Estimates, from a fitted model

For each compound: ML-estimated bulk modulus B [GPa]; ML-estimated enthalpy of formation ΔH_f [eV/atom]; ML-estimated rigidity modulus [GPa]; ML-estimated thermal conductivity [W/(m K)]
Hg2RuS4: 42.3 -0.31 20.3 1.36
CaNa4TeO6: 76 -2.06 45.5 2.14
Sr(HS)2: 20.8 -1.10 10.6 3.91
CsEuAs4Co4: 46.5 -0.55 33.0 8.7
TaIn5Pt: 90 -0.26 39.3 15.0
Pb0.94Si0.06: 40.4 0.03 9.9 14.8
CaCd6: 49.3 -0.20 26.1 42.3
Mn1.44In1.56O4: 166 -1.99 58 8.0
YAgTeO: 72 -1.99 30.8 1.51
Lu1.98Nd0.02O3: 155 -3.90 74 9.1
Li(FeS3)4 (Im-3): 73 -0.53 42.4 4.75
Ru2C (P6_3/mmc): 310 0.14 122 20.2
HN3: 9.3 0.43 6.0 3.22
Fe1.77Ge1.23O4: 152 -1.71 54 4.69
Sm2Co12As7 (P6_3/m): 147 -0.49 68 2.07
CrPSe4 (C2/m): 29.3 -0.40 17.5 3.32